## orthorhombic CaNb$_{8}$O$_{14}$ in Pbam, #55
ML-r2SCAN results
remark: without LO-TO splitting
highest zone-center phonon: 756 cm-1

## rhombohedral MgZrO$_{3}$ in R3c, #161
ML-HSE06 results
remark: without LO-TO splitting
highest zone-center phonon: 752 cm-1

## Cr2MoO9 in P-42m
ML-HSE06 results
remark: without LO-TO splitting
highest zone-center phonon: 1123 cm-1

## monoclinic Mg$_{3}$Ti$_{5}$NbBi$_{6}$O$_{23}$ in P2$_{1}$/c, #14
ML-r2SCAN+U results
remark: without LO-TO splitting
highest zone-center phonon: 764 cm-1

## rhombohedral NaInS$_{2}$ in R-3m, #166
ML-r2SCAN results
remark: without LO-TO splitting
highest zone-center phonon: 289 cm-1

## KLaCu2B2Se6 in P-3
ML-HSE06 results
remark: without LO-TO splitting
highest zone-center phonon: 742 cm-1

## monoclinic CeY$_{6}$Mo$_{4}$ClO$_{19}$ in C2/c, #15
ML-B3LYP results
remark: without LO-TO splitting
highest zone-center phonon: 776 cm-1

## triclinic KAl$_{3}$Ag$_{3}$Hg$_{8}$SbSe$_{16}$ in P-1, #2
ML-HSE06 results
remark: without LO-TO splitting
highest zone-center phonon: 379 cm-1

## triclinic BaFeCo$_{3}$P$_{2}$O$_{11}$ in P1, #1
ML-r2SCAN+U results
remark: without LO-TO splitting
highest zone-center phonon: 1068 cm-1

## Sn10Bi10Pd14W23 in Aea2
ML-r2SCAN results
remark: without LO-TO splitting
highest zone-center phonon: 286 cm-1

## orthorhombic Tl$_{2}$Pd$_{3}$S$_{4}$ in Fddd, #70
ML-r2SCAN results
remark: without LO-TO splitting
highest zone-center phonon: 360 cm-1

## cubic Zn$_{16}$S$_{15}$ in I-43m, #217
ML-r2SCAN results
remark: without LO-TO splitting
highest zone-center phonon: 344 cm-1

## BaSbO(BO3) in Pnma
ML-r2SCAN results
remark: without LO-TO splitting
highest zone-center phonon: 1357 cm-1

## triclinic TiTaFeCoAs$_{2}$ in P1, #1
ML-r2SCAN results
remark: without LO-TO splitting
highest zone-center phonon: 325 cm-1

## Ca3Ga2N4 in C2/c
ML-r2SCANh results
remark: without LO-TO splitting
highest zone-center phonon: 676 cm-1

## CsRbWSe4 in P21/m
ML-r2SCAN results
remark: without LO-TO splitting
highest zone-center phonon: 323 cm-1

## trigonal LuCuSe$_{2}$ in P-31m, #162
ML-r2SCAN results
remark: without LO-TO splitting
highest zone-center phonon: 207 cm-1

## tetragonal Pb$_{4}$SrSeS$_{4}$ in I4/m, #87
ML-r2SCAN+rVV10 results
remark: without LO-TO splitting
highest zone-center phonon: 207 cm-1

## orthorhombic SrMgO$_{2}$ in Pnma, #62
ML-r2SCAN+rVV10 results
remark: without LO-TO splitting
highest zone-center phonon: 659 cm-1

## trigonal VSi$_{2}$Ni$_{2}$Pt$_{2}$W in P3m1, #156
ML-r2SCAN results
remark: without LO-TO splitting
highest zone-center phonon: 381 cm-1

## NaCaGe2PPtS8 in P1
ML-r2SCAN results
remark: without LO-TO splitting
highest zone-center phonon: 538 cm-1

## triclinic Nd$_{2}$Ir$_{2}$O$_{7}$ in P-1, #2
ML-HSE06 results
remark: without LO-TO splitting
highest zone-center phonon: 717 cm-1

## triclinic Ni$_{8}$O$_{7}$(O$_{2}$) in P1, #1
ML-r2SCAN+U results
remark: without LO-TO splitting
highest zone-center phonon: 589 cm-1

## orthorhombic In(SeH)Se in Pna2$_{1}$, #33
ML-r2SCAN results
remark: without LO-TO splitting
highest zone-center phonon: 1853 cm-1

## monoclinic AgSmCoWO$_{6}$ in P2$_{1}$, #4
ML-r2SCAN+U results
remark: without LO-TO splitting
highest zone-center phonon: 830 cm-1

## monoclinic Dy$_{2}$O$_{2}$(O$_{2}$) in C2/m, #12
ML-HSE06 results
remark: without LO-TO splitting
highest zone-center phonon: 932 cm-1

## rhombohedral AlMn$_{3}$Si$_{3}$O$_{12}$As in R3, #146
ML-r2SCAN results
remark: without LO-TO splitting
highest zone-center phonon: 1098 cm-1

## monoclinic Ba$_{2}$SrLa$_{2}$Cu$_{2}$PtO$_{10}$ in C2/m, #12
ML-r2SCAN results
remark: without LO-TO splitting
highest zone-center phonon: 640 cm-1

## tetragonal ThAl$_{2}$Se$_{4}$ in P4/nnc, #126
ML-r2SCAN+rVV10 results
remark: without LO-TO splitting
highest zone-center phonon: 438 cm-1

## orthorhombic Li$_{6}$BiO$_{8}$ in C222, #21
ML-r2SCAN results
remark: without LO-TO splitting
highest zone-center phonon: 789 cm-1

## tetragonal CsCuS$_{2}$ in I-42d, #122
ML-r2SCAN results
remark: without LO-TO splitting
highest zone-center phonon: 384 cm-1

## Ba2ScAl3O8 in P-1
ML-r2SCAN results
remark: without LO-TO splitting
highest zone-center phonon: 872 cm-1